Estimated by a model fitted to DFT

surrogate r2SCAN meta-GGA run on HfO2 (space group P21/c), Mg migration by the interstitial mechanism, monoclinic, charge 0 finished: migration barrier = 2.21 eV